Machine-learning estimates

Crystal; Symmetry; Method; Formation enthalpy [eV/atom]
W3TeS5; Cmc2_1; ML-r²SCAN+rVV10; -0.76